Estimated by a model fitted to DFT

compound; case; theory; result
ferroelectric orthorhombic HfO2; Na at an interstitial site neighboring Mn at an interstitial site; ML-estimated HSE06; E_bind (energy cost of separating the pair) for Fermi level at the host's own trapped hole's level -1.07 eV
4H-SiC; Cl at an interstitial site neighboring Be replacing Si; ML-estimated HSE06; E_bind (energy cost of separating the pair) for (Be_Si-Cl_i)[+] formed from Be_Si[0] + Cl_i[+] 2.25 eV